Estimates for ideal, clean interfaces

| crystal | theory | remark | interfacial work of separation [J/m2] |
|---|---|---|---|
| K3AuO (110) on SrMoO4 (001) | estimated r2SCAN+rVV10 | - | 0.3 |
| InBi (001) on YSb (100) | estimated r2SCAN+rVV10 | - | 0.5 |
| MgCl2 (0001) on ThCu2P2 (10-11) | estimated r2SCAN+rVV10 | - | 0.3 |
| ZrSe3 (001) on Pb2OClF (111) | estimated r2SCAN+rVV10 | - | 0.3 |
| Al3Sc (111)/Nb2C (0001) (anti-CdI2 type) interface | estimated r2SCAN+rVV10 | this method has passed no lab check, and failed one on pairs that react | 3.9 |
| Re(0001) on ThO2(110) (fluorite structure) | estimated r2SCAN+rVV10 | this method failed a lab check: a work of adhesion's change between two substrates | 1.3 |
| Pm-3m TbZn(110) on P-6m2 NbN(10-12) | estimated r2SCAN+rVV10 | - | 3.7 |
| Ti3Al (0001) on FeNi3 (110) | estimated r2SCAN+rVV10 | - | 5.1 |
| Nb (110)/Zr-ended ZrB2 (0001) (aluminium diboride type) interface | estimated r2SCAN+rVV10 | this method has passed no lab check, and failed one on pairs that react | 4.3 |
| SrNb4O6 (001) on Co2FeAl (100) | estimated r2SCAN+rVV10 | - | 2.9 |
| TbAs (100) on hexagonal MoS2 (0001) | estimated r2SCAN+rVV10 | this method failed a lab check: work of separation | 0.5 |
| Ir2Si (100) on ThNi2 (10-10) | estimated r2SCAN+rVV10 | - | 5.4 |
| TmTl (111) on OsP2 (010) | estimated r2SCAN+rVV10 | this method failed a lab check: work of separation | 2.6 |
| Mo5Si3 (101) on Hf (0001) | estimated r2SCAN+rVV10 | - | 4.5 |
| Ta2AlC (0001) on BP (111)A | estimated r2SCAN+rVV10 | this method failed a lab check: work of separation | 4.6 |
| RuO2 (100) on Fe3C (010) | estimated r2SCAN+rVV10 | - | 4.6 |